Compound  Method  Remark  Young modulus [GPa]
amorphous Sb3Se97  ML-r²SCAN+rVV10  a learned potential made the glass  11.8
a-Hf0.79Nb0.12W0.09Ox  ML-r²SCAN+rVV10  a learned potential made the glass  122
a-Si0.85P0.15Ox  ML-r²SCAN+rVV10  a learned potential made the glass  63
a-Si0.54N0.41O0.05 (density 2.788 g/cm³)  ML-r²SCAN+rVV10  a learned potential made the glass  195
a-La0.45Ta0.41Al0.14O1.91  ML-r²SCAN+rVV10  a learned potential made the glass  89
amorphous S66Hf34 oxide  ML-r²SCAN+rVV10  a learned potential made the glass  59
a-Zn0.54Ge0.24La0.15Al0.07O1.35  ML-r²SCAN+rVV10  a learned potential made the glass  85
a-Zr0.67Ba0.33O1.67  ML-r²SCAN+rVV10  a learned potential made the glass  84
a-Te0.51S0.27Ti0.22  ML-r²SCAN+rVV10  a learned potential made the glass  26.6
a-Nb0.45Bi0.34La0.21O1.95  ML-r²SCAN+rVV10  a learned potential made the glass  63
a-Sn0.63Hf0.25W0.06In0.06O2.03  ML-r²SCAN+rVV10  a learned potential made the glass  125
amorphous W0.45Al0.3Ti0.25 alloy  ML-r2SCAN meta-GGA  a learned potential made the glass; the modulus is about 15% above a fully relaxed glass's  163
a-Hf0.84Ta0.16Ox  ML-r²SCAN+rVV10  a learned potential made the glass  144
amorphous silicon boron oxynitride (Si0.84B0.16O1.326N0.396)  ML-r²SCAN+rVV10  a learned potential made the glass  89
a-Se0.6Te0.24Ge0.16  ML-r²SCAN+rVV10  a learned potential made the glass  15.0
amorphous Ta66Zr34  ML-r2SCAN meta-GGA  a learned potential made the glass; the modulus is about 15% above a fully relaxed glass's  98
a-Hf0.51H0.29N0.2 (density 2.202 g/cm³)  ML-r²SCAN+rVV10  a learned potential made the glass  159
amorphous Zr95Si5 oxide  ML-r²SCAN+rVV10  a learned potential made the glass  137
a-Hf0.66Ta0.26Zr0.04Al0.04O2.11  ML-r²SCAN+rVV10  a learned potential made the glass  136
amorphous gallium sodium oxynitride (Ga0.74Na0.26O0.472N0.512)  ML-r²SCAN+rVV10  a learned potential made the glass  101
a-Se0.68La0.25P0.07  ML-r²SCAN+rVV10  a learned potential made the glass  32.7
a-P0.36Se0.34Ge0.25La0.05  ML-r²SCAN+rVV10  a learned potential made the glass  31.3
amorphous Si76B19Zr5 oxynitride with 39% N  ML-r²SCAN+rVV10  a learned potential made the glass  116
amorphous Co0.6Fe0.21Y0.19 alloy  ML-r2SCAN meta-GGA  a learned potential made the glass; the modulus is about 15% above a fully relaxed glass's  100